Output of a DFT surrogate for possibly hypothetical materials.

According to ML-r2SCAN and r2SCAN+rVV10, In2GeS [P3m1] has a static dielectric constant of 16.
At the ML-r2SCAN+U and HSE06 level, Ba3Fe2O8 [Amm2] shows a static dielectric constant of 17.
According to ML-r²SCAN, K2MoO4 [Amm2] has a static dielectric constant of 6.5.
According to ML-r²SCAN, Li₃BiSe₃ [P6₃22, No. 182] has a static dielectric constant of 27.
According to ML-r2SCAN+U and HSE06, SrF₃ [C2/c, No. 15] has a static dielectric constant of 11.
At the ML-r²SCAN level, PbB₅O₇F₃ [P1̄, No. 2] shows a static dielectric constant of 7.
According to ML-r2SCAN and r2SCAN+rVV10, Li₂Hf₃Te₇ [R3, No. 146] has a static dielectric constant of 30.
According to ML-r²SCAN, ZnMo₂O₇ [P2₁, No. 4] has a static dielectric constant of 7.